Estimates, from a fitted model

ML-estimated a lattice parameter [Å]:
Zn0.94K0.06Mn2As2 [P-3m1]: 4.030
Ca3In2Ge3O12 [Ia-3d]: 12.77
Ag0.93Lu0.07 [Fm-3m]: 8.07
EuRh₄Sn₂Ge₄ [I4̄2m, no. 121]: 6.87
SrSn₁₂Os₄ [Im3̄, no. 204]: 9.31
CeNiPO [P4/nmm, no. 129]: 3.994
Bi₂Pt₂.₉₆Si₀.₀₄S₂ [I2₁3, no. 199]: 9.40
NaLaTe₂ [R3̄m, no. 166]: 4.595